Sr5Ca10Bi2Sb6As [P2_1/m, monoclinic], at 300 K / ML-r2SCAN+rVV10 / lattice contribution to thermal conductivity in the isotopically pure limit 1.18 W/m·K